Estimates, from a fitted model

# ML-estimated heat of formation [eV per atom]; ML-estimated mean atomic volume [Å³]; ML-estimated total thermal conductivity [W/(m K)]; ML-estimated melting point [kelvins]; ML-estimated polycrystalline Young's modulus [GPa]
RbIBr2 is -1.1 37.8 0.50 522 12.3
Li2CrSCO7 is -2.0 11.31 2.1 1056 70
NaIn9S14 is -0.79 22.8 2.0 1234 55
Nb5Pb3 is -0.04 20.0 7.2 1662 129
LuFO is -4.2 12.65 5.7 2412 195
EuIr2Ge2 is -0.76 18.23 15 1800 141
chromium(II) oxide (CrO) is -1.9 10.27 15 2310 161
Bi3Te4 is -0.16 34.1 5.6 838 46.9
Ni2S4Si is -0.63 16.51 3.1 1334 104
manganese(III) chloride (MnCl3) is -1.3 23.1 1.6 608 24.9
Ta3.17Sb0.83 is -0.17 18.51 8 2281 202
FeCu3 is 0.08 11.95 77 1231 139
SiMoO4 is -2.5 10.38 10 1585 251
SrMo2O7 is -2.4 15.16 2.2 1178 59
HfTe8Ge2Ag4 is -0.30 28.0 0.46 981 38.6
GdCo0.3Ni0.7S2.968 is -1.4 18.79 1.8 1399 91
Sc5Bi3 is -0.76 24.2 2.1 1971 95
Li12.315N4.105Si4 is -0.46 12.11 6.5 1103 106
Gd2InPS7 is -1.4 22.6 0.9 1345 58
NiSb3 is -0.17 23.1 21 947 105
CuSbTe is -0.10 26.5 2.4 813 56
NbH5 is 0.05 7.77 16 481 58
orthorhombic LiMn(TeO3)2 (#62) is -1.6 13.52 1.4 1086 76
Zn0.02Mn0.98O2.16H0.32 is -1.8 10.22 3.9 1340 137